ML estimates for known or invented materials.

formula  symmetry  method  reflectivity at the dip [%]
SrPt6As4  P-6m2  ML-r2SCAN  41.1